Surrogate-model predictions for real and hypothetical materials:

compound & symmetry & case & theory & result \\
\hline
LuCo & Pm-3m & - & ML-DFT-r2SCAN & phonon-limited resistivity at 300 K 9.2 μΩ cm \\
NiZr3S6 & P-31c & (2-1-14) surface & an ML model of the study of adsorption in HSE06+D4 (starting from r2SCAN+rVV10's structures) & adsorption energy of CO by HSE06+D4 -1.23 eV \\